EuYCuSb14Ru4Au (#8) by ML-r²SCAN => Drude plasma energy ħΩ_p 1.80 eV
La2PdSi3 (#69) by ML-r²SCAN => Drude plasma energy ħΩ_p 2.61 eV
CoIrPt2 (#160) by ML-r²SCAN => Drude plasma energy ħΩ_p 6.46 eV
LiZn4 (#15) by ML-r2SCAN+rVV10 => Drude plasma energy ħΩ_p 7.03 eV
WPdGa (#189) by ML-r²SCAN => Drude plasma energy ħΩ_p 3.05 eV
CsY2Au7 (#166) by ML-r²SCAN => Drude plasma energy ħΩ_p 3.79 eV
Ca2Ni3Bi3N3 (#63) by ML-r2SCAN, from the Fermi surface => mean intraband plasma frequency 3.49 eV
Ti2Mn3Al (#194) by ML-r²SCAN => Drude plasma energy ħΩ_p 1.91 eV
CeCoGe2 (#63) by ML-r²SCAN => Drude plasma energy ħΩ_p 2.57 eV
AlRhIr6 (#123) by ML-r²SCAN => Drude plasma energy ħΩ_p 5.46 eV
Sc2Co3Al (#11) by ML-r²SCAN => Drude plasma energy ħΩ_p 2.26 eV
Li2VTe3 (C2/m) by ML-r²SCAN => Drude plasma energy ħΩ_p 1.45 eV
Mg3In6Zn2 (#139) by ML-r²SCAN => Drude plasma energy ħΩ_p 6.69 eV
Sc4Co2Pd (#12) by ML-r²SCAN => Drude plasma energy ħΩ_p 2.49 eV
Sc15Tl4Ga6Ir35 (#143) by ML-r²SCAN => Drude plasma energy ħΩ_p 1.95 eV
HfTi3Cu4 (P4/mmm) by ML-r²SCAN => Drude plasma energy ħΩ_p 3.36 eV
Ca2Ru3O8 (R-3m) by ML-r²SCAN => Drude plasma energy ħΩ_p 0.95 eV
TiPdCuGa (#216) by ML-r²SCAN => Drude plasma energy ħΩ_p 3.37 eV
As6NbIr (#187) by ML-r²SCAN => Drude plasma energy ħΩ_p 2.32 eV
NbCo3Al2 (#123) by ML-r²SCAN => Drude plasma energy ħΩ_p 3.94 eV
Ca2ZnAl (Amm2) by ML-r²SCAN => Drude plasma energy ħΩ_p 4.16 eV
Sc6ZnIn3 (#11) by ML-r²SCAN => Drude plasma energy ħΩ_p 1.65 eV
LaScRh (#129) by ML-r²SCAN => Drude plasma energy ħΩ_p 3.75 eV
Pt3Al (#44) by ML-r²SCAN => Drude plasma energy ħΩ_p 4.60 eV
Y3AlMo2Rh4WN3 (#129) by ML-r²SCAN => Drude plasma energy ħΩ_p 3.46 eV
La3Hf15Nb9GaRu4 (P-6m2) by ML-r²SCAN => Drude plasma energy ħΩ_p 2.54 eV
Ti3Fe4Ir3O17 (#10) by ML-r²SCAN => Drude plasma energy ħΩ_p 0.73 eV
Zr5Al4Zn (#123) by ML-r²SCAN => Drude plasma energy ħΩ_p 4.25 eV
Nd8SnP3Se4 (#166) by ML-r²SCAN => Drude plasma energy ħΩ_p 3.73 eV
Th3Pd5 (#63) by ML-r²SCAN => Drude plasma energy ħΩ_p 2.94 eV
Ca3Mg3Ag8Ge8 (#71) by ML-r²SCAN => Drude plasma energy ħΩ_p 3.90 eV
ScV4FeO12 (#1) by ML-r²SCAN => Drude plasma energy ħΩ_p 0.40 eV